Surrogate-model predictions

When P3121 GeO2(10-10) on Pnma LaRhO3(110) is calculated with surrogate r²SCAN+rVV10, the work of separation is 2.25 J m-2. We ran surrogate r²SCAN+rVV10 on Co(0001) bonded to LaAlO3(10−14) (rhombohedral perovskite type) (remark: this method failed a lab check: a work of adhesion's change between two substrates) and found that its work of separation is 1.36 J m-2. When a film of TiSe2(0001) on Hf5Ge3(10-11) is calculated with surrogate r²SCAN+rVV10, the work of separation is 2.01 J m-2. When a film of CdTe(111)B on BeO(0001)A is calculated with surrogate r²SCAN+rVV10, the work of separation is 0.66 J m-2. When a film of hexagonal Co(0001) on SnTe(100) is calculated with surrogate r²SCAN+rVV10 (remark: this method failed a lab check: work of separation), the work of separation is 2.01 J m-2. We ran surrogate r²SCAN+rVV10 on a film of VB2(10-12) on Fe3Al(100) and found that its work of separation is 5.51 J m-2. We ran surrogate r²SCAN+rVV10 on Cmcm CaAg(010) on P42/mnm RuO2(101) and found that its work of separation is 2.28 J m-2. We ran surrogate r²SCAN+rVV10 on R-3m KErTe2(10-11) on Pnma BaI2(101) and found that its work of separation is 0.48 J m-2. We ran surrogate r²SCAN+rVV10 on a film of LiAlGe(110) on MgSc2S4(110) and found that its work of separation is 0.88 J m-2. We ran surrogate r²SCAN+rVV10 on a film of YGa2(10-11) on Y2Si2O7(110) (remark: this method failed a lab check: work of separation) and found that its work of separation is 1.32 J m-2. When a film of Zr5Te4(110) on LiC(112) is calculated with surrogate r²SCAN+rVV10 (remark: this method failed a lab check: work of separation), the work of separation is 0.82 J m-2. When a film of Ni2Si(100) on K2PtCl4(201) is calculated with surrogate r²SCAN+rVV10 (remark: this method failed a lab check: work of separation), the work of separation is 0.6 J m-2. When a film of Ba2Bi2O5(10-1) on hexagonal Si3N4(10-10) is calculated with surrogate r²SCAN+rVV10, the work of separation is 1.75 J m-2. We ran surrogate r²SCAN+rVV10 on Pm-3m CsPbCl3(110) on P63/mmc MoS2(0001) and found that its work of separation is 0.22 J m-2. When a film of cubic ZnS(110) on BaSnF6(11-20) is calculated with surrogate r²SCAN+rVV10, the work of separation is 0.26 J m-2. When a film of Nb3B4(001) on Pt(111) is calculated with surrogate r²SCAN+rVV10, the work of separation is 5.43 J m-2. When P213 CoSi(100) on Pm-3m YMg(100) is calculated with surrogate r²SCAN+rVV10, the work of separation is 3.11 J m-2. We ran surrogate r²SCAN+rVV10 on a film of Pd3B(001) on Cu2ZnSnSe4(100) (remark: this method failed a lab check: work of separation) and found that its work of separation is 1.59 J m-2. When Pb(001) bonded to Zr-terminated SrZrO3(010) (orthorhombic perovskite type) is calculated with surrogate r²SCAN+rVV10 (remark: this method failed a lab check: a work of adhesion's change between two substrates), the work of separation is 0.61 J m-2. We ran surrogate r²SCAN+rVV10 on a film of MoB(001) on LaSb(100) and found that its work of separation is 1.87 J m-2. We ran surrogate r²SCAN+rVV10 on a film of Pb(111) on RuAs2(010) (remark: this method failed a lab check: work of separation) and found that its work of separation is 1.25 J m-2. When I4/mmm ZrH2(101) on P4/mmm TiAl(101) is calculated with surrogate r²SCAN+rVV10, the work of separation is 2.74 J m-2. When I4/mmm ZrH2(101) on Pm-3m LaB6(111) is calculated with surrogate r²SCAN+rVV10, the work of separation is 1.83 J m-2. We ran surrogate r²SCAN+rVV10 on a film of TiRe(111) on MoB(001) and found that its work of separation is 5 J m-2. When a film of Ni(100) on Bi2Ir2O7(111) is calculated with surrogate r²SCAN+rVV10, the work of separation is 2.69 J m-2. We ran surrogate r²SCAN+rVV10 on a film of ZrTe3(001) on hexagonal Co(10-10) and found that its work of separation is 1.52 J m-2. We ran surrogate r²SCAN+rVV10 on Fe(110) on Sn-ended SrSnO3(010) (orthorhombic perovskite structure) (remark: this method failed a lab check: a work of adhesion's change between two substrates) and found that its work of separation is 2.54 J m-2. We ran surrogate r²SCAN+rVV10 on a film of YSi(111) on ZnSiAs2(100) (remark: this method failed a lab check: work of separation) and found that its work of separation is 1.13 J m-2. When a film of Ni(111) on KI(110) is calculated with surrogate r²SCAN+rVV10 (remark: this method failed a lab check: work of separation), the work of separation is 0.54 J m-2. We ran surrogate r²SCAN+rVV10 on a film of SnSe(100) [Pnma] on CdAs2(100) and found that its work of separation is 0.59 J m-2. When a film of CoGa3(001) on Ba2ZrO4(001) is calculated with surrogate r²SCAN+rVV10 (remark: this method failed a lab check: work of separation), the work of separation is 1.3 J m-2. We ran surrogate r²SCAN+rVV10 on a film of Ti2GaN(0001) on TiSi2(010) [Cmcm] and found that its work of separation is 5.2 J m-2.